Estimates, from a fitted model

For each compound: ML-estimated bandgap [eV]; ML-estimated highest zone-center phonon frequency [cm⁻¹]; ML-estimated volume per atom [Å³]
GdBiH10C4Cl5 | 2.85 2817 15.3
CuHoTeS | 1.51 283 24
YNbO3.8S0.2 | 3.57 814 12.7
Pb3SnTl4Se10 | 0.95 219 29
ZnIn2Se3.41Te0.59 | 1.73 223 28
CeCu2TlS4 | 1.38 342 22
ZrInCuSe4 | 0.87 245 24
SeP0.95As0.05 | 2.25 502 26